At the ML-DFT-r2SCAN level, amorphous Si50Al22B14Ag14 oxide (remark: a learned potential made the glass) shows a static dielectric constant of 5.50.
At the ML-DFT-r2SCAN level, amorphous SiAsSe (atomic ratio Si:As:Se = 49:25:26) (remark: a learned potential made the glass) shows a static dielectric constant of 10.4.
According to ML-DFT-r2SCAN, amorphous In27.2Mg6.5Sn3.7Ga3.2O59.4 (remark: a learned potential made the glass) has a static dielectric constant of 15.0.
At the ML-DFT-r2SCAN level, amorphous B27.3Si10.6O62.1 (remark: a learned potential made the glass) shows a static dielectric constant of 3.64.
At the ML-DFT-r2SCAN level, amorphous Hf72Zr22Si6 oxynitride with 43% N (remark: a learned potential made the glass) shows a static dielectric constant of 24.3.
At the ML-DFT-r2SCAN level, amorphous Al86Sr8Mg6 oxynitride with 15% N (remark: a learned potential made the glass) shows a static dielectric constant of 9.2.
At the ML-DFT-r2SCAN level, amorphous GeSbTeSe (atomic ratio Ge:Sb:Te:Se = 15:6:27:52) (remark: a learned potential made the glass) shows a static dielectric constant of 15.1.
At the ML-DFT-r2SCAN level, amorphous SiN0.852 (2.738 g/cm3) (remark: a learned potential made the glass) shows a static dielectric constant of 10.6.